Surrogate-model predictions.

hexagonal Na3Sr3Bi2Sb (#189), (0001) surface | ML-RPBE | O adsorption energy (RPBE): 0.04 eV